Estimated by a model fitted to DFT

Compound & Space group & System & Functional & Remark & Transition level above valence band (-1/-2) [eV] \\
\hline
monoclinic ZrO2 & P21/c & one Ga atom in place of a host O atom and the Hf-on-Zr substitution side by side & ML-estimated HSE06 & shallow levels aren't counted & 4.06 \\